Rough figures, taken from calculations and perturbed at random

{"compound": "hafnium oxide", "space_group": "No. 29", "system": "Sr_Hf–Sr_Hf", "method": "approximate hybrid DFT (HSE06)", "remark": "the host may rearrange around Sr_Hf–Sr_Hf(+2); the host may rearrange around Sr_Hf(+1)", "binding energy (positive if they attract) (Sr_Hf(+1) + Sr_Hf(+1) → Sr_Hf–Sr_Hf(+2)) [eV]": -0.18}